Machine-learning estimates for real and hypothetical materials.

Calculations on tetragonal RhAl2Si (space group P4mm) with ML-r²SCAN, quasi-harmonic to first order yield a mean linear thermal expansion at 300 K by r2SCAN of 10.6 10⁻⁶/K.

Calculations on AlGaAs2(110) contacted by LuB2 with ML-r²SCAN yield an interface energy of 0.94 J/m².

Calculations on the (02-21) rhombohedral SnHfS3 surface (space group R3c) with ML-r²SCAN+rVV10 yield a surface energy of 0.58 J/m2.

Calculations on Mg on In's site in ZnInGaO4 (space group R3m) (in the growth that favours it most) with ML-r²SCAN with HSE06 band edges (remark: further charges may be stable) yield a formation energy with Fermi level in mid gap of 1.07 eV.